Estimates, from a fitted model

Columns: ML-estimated Debye temperature θ_D [K]; ML-estimated polycrystalline bulk modulus [GPa]; ML-estimated melting point [K]; ML-estimated highest phonon frequency [cm⁻¹]; ML-estimated total thermal conductivity [W/(m K)]
LaSb2Pt = 221 89 1600 165 9
CrSnTe3 = 181 33.2 1000 249 1.2
Au0.12Pd0.88Te2 (space group P-3m1) = 206 62 990 185 16
CrLa2Se4 = 224 62 1700 247 1.0
CsGd2Se3 = 186 40.6 1900 181 2.7
AgCu4Pr0.6Yb0.4 = 262 101 1200 258 31
DyPdSi2 = 362 123 1700 385 21
Na2.5Sr0.5CdSb2 = 208 28.4 1000 193 0.79
CaPtGe3 = 263 93 1300 245 22
GdPt2Au = 227 157 2000 176 28
Bi2Se2.25O0.75 = 171 57 970 362 0.9
Nb0.25Ta0.75Cl5 = 152 10.7 500 456 0.9
Ba5As2Pt = 155 31.1 1300 153 0.58
Co2Ge3Mo3 (space group I4/mcm) = 434 206 1600 338 5.8
La1.25Ge0.5Si0.5 = 238 60 1600 279 1.1
CaAgNi4 (space group F-43m) = 354 123 1400 300 37
Mg3Zr3Rh2O12 = 531 160 2100 729 4.1
Yb2Co2C3 = 334 145 1600 1009 4.6
Ga5Au (space group I4/mcm) = 245 74 510 220 31
Zr0.9Fe5.25Co0.75Sn6 (space group P6/mmm) = 344 118 1400 284 4.1
Ti7Li2H2O6 = 635 154 1900 947 6.2
LaSr0.9Ba0.1NiO4 = 393 131 1800 648 3.1
DyTi4GaC2 (space group P-6m2) = 529 135 2100 591 23
Na5ZnSn2As5 = 232 31.9 960 248 1.1